Approximate values from a learned model for known or invented materials:

We ran ML-r²SCAN+rVV10 on Sr(111) on a Pt$_{2}$Si(100) substrate and found that its metal–substrate distance is 2.1 Å.
We ran ML-r²SCAN+rVV10 on Zn(0001) on a baddeleyite-structured HfO$_{2}$(001) substrate and found that its metal–substrate distance is 2.2 Å.
We ran ML-r²SCAN+rVV10 on Ru(0001) on a ZrO2-terminated BaZrO$_{3}$(001) substrate and found that its metal–substrate distance is 2.2 Å.
When Os(0001) on a LaPO$_{4}$(010) substrate is calculated with ML-r²SCAN+rVV10, the metal–substrate distance is 2.2 Å.
When Cu(111) on a Ni$_{2}$Si(100) substrate is calculated with ML-r²SCAN+rVV10, the metal–substrate distance is 1.7 Å.
When Cd(0001) on a rutile-structured GeO$_{2}$(101) substrate is calculated with ML-r²SCAN+rVV10, the metal–substrate distance is 2.2 Å.
When Nb(110) on a ZrSiO$_{4}$(101) substrate is calculated with ML-r²SCAN+rVV10, the metal–substrate distance is 2.1 Å.
We ran ML-r²SCAN+rVV10 on AgMg(110) on a N-terminated Ta$_{2}$N(11$\bar{2}$1) substrate and found that its metal–substrate distance is 1.6 Å.